| formula | symmetry | theory | reflectance (650 nm) [%] |
|---|---|---|---|
| La2MgCo8Pt6 | Amm2 | ML-r²SCAN | 59.8 |
| La2PdCo4Ge3 | P4/nmm, #129 | ML-r²SCAN | 51.9 |